Estimated by a model fitted to DFT

Formula; Theory; Remark; Result
NiTe2(0001) on SnS(100); ML-estimated r²SCAN+rVV10; this method failed a lab check: work of separation; separation work 0.4 J/m^2
YSe(100) on Pt2Si3(10-10); ML-estimated r²SCAN+rVV10; -; separation work 1.8 J/m^2
Ni5Ge3(110) on BiCuS2(001); ML-estimated r²SCAN+rVV10; this method failed a lab check: work of separation; separation work 1.4 J/m^2
Ta4N5(100) on SrMg2As2(10-11); ML-estimated r²SCAN+rVV10; this method failed a lab check: work of separation; separation work 1.3 J/m^2
TiB2(10-12) on hexagonal MoTe2(0001); ML-estimated r²SCAN+rVV10; this method failed a lab check: work of separation; separation work 1.1 J/m^2
HoS(100) on HfW2(110); ML-estimated r²SCAN+rVV10; -; separation work 2.5 J/m^2
Sn(100) on HfSiO4(100) (zircon structure); ML-estimated r²SCAN+rVV10; this method failed a lab check: a work of adhesion's change between two substrates; ideal work of separation (W_sep) 0.5 J/m^2
Co2Si(100) on SrMg2N2(10-11); ML-estimated r²SCAN+rVV10; this method failed a lab check: work of separation; separation work 2.4 J/m^2
CuAl(11-2) on Ni(110); ML-estimated r²SCAN+rVV10; -; separation work 4.2 J/m^2
Dy(10-10) on LiGa(110); ML-estimated r²SCAN+rVV10; -; separation work 1.8 J/m^2
AuSn(10-10) on Co2FeAl(111); ML-estimated r²SCAN+rVV10; -; separation work 2.9 J/m^2
Ni3Se2(01-12) on FeNi(100); ML-estimated r²SCAN+rVV10; -; separation work 2.6 J/m^2
Pt3Si(11-1) on AcH2(111); ML-estimated r²SCAN+rVV10; -; separation work 2.8 J/m^2
GaS(0001) on GaAsO4(0001); ML-estimated r²SCAN+rVV10; -; separation work 0.3 J/m^2
Zr(0001) on Ti3InN(111); ML-estimated r²SCAN+rVV10; -; separation work 3.7 J/m^2
Fm-3m Co2MnSi(110) on P63/mmc PtSn(10-11); ML-estimated r²SCAN+rVV10; -; separation work 2.9 J/m^2
Co2MnGa(100) on TmMg(110); ML-estimated r²SCAN+rVV10; -; separation work 3.7 J/m^2
TiN(001) on Ca-ended CaTiO3(010) (orthorhombic perovskite structure); ML-estimated r²SCAN+rVV10; this method failed a lab check: a work of adhesion's change between two substrates; ideal work of separation (W_sep) 1 J/m^2
P-3m1 La2O2Se(0001) on P63/mmc Zr2N2S(0001); ML-estimated r²SCAN+rVV10; -; separation work 1.4 J/m^2
V6Si5(010) on ScRh3(100); ML-estimated r²SCAN+rVV10; -; separation work 5.5 J/m^2
CaZn2P2(0001) on CaO(100); ML-estimated r²SCAN+rVV10; -; separation work 1 J/m^2
hexagonal NbN(10-10) on NiAs(10-11); ML-estimated r²SCAN+rVV10; -; separation work 1.7 J/m^2
Cu(111) on RuAl(111); ML-estimated r²SCAN+rVV10; -; separation work 3.8 J/m^2
Pt5Se4(001) on Hf5Ge3(10-10); ML-estimated r²SCAN+rVV10; -; separation work 3.3 J/m^2